Estimates, from a fitted model

Columns: ML-estimated formation energy [eV/atom]; ML-estimated thermal conductivity [W/(m K)]; ML-estimated melting point T_m [K]; ML-estimated Debye temperature [K]
Cr₅.₅Cu₀.₅O₅.₄ = -1.85 5.3 1900 510
Sb₇Se₁₀ = -0.26 1.00 880 180
Mn3Te = -0.17 4.38 1300 250
KHBr₂ = -1.28 1.12 490 160
Ba₂Rb = 0.00 6.7 690 87
TlY₂ = -0.46 5.4 1700 210
RhCo₃Cs₆Br₁₅ = -1.38 0.53 770 120
Si₃O₄ = -2.65 8.0 1200 600
XeCl2 = -0.16 1.47 300 120
GaH₃ = 0.17 6.0 230 260
RbHf = 0.20 12.7 910 98
LaB₂Ni = -0.50 18.3 1700 440
Zr₀.₇₅Ti₀.₂₅SiO₄ (space group #141) = -3.42 8.7 2100 720
Ru0.9821Fe0.0409As = -0.32 4.14 1500 360
Pb₂KBr₅ = -1.23 0.394 710 120
GaZn₂ (space group #194) = -0.05 66 530 300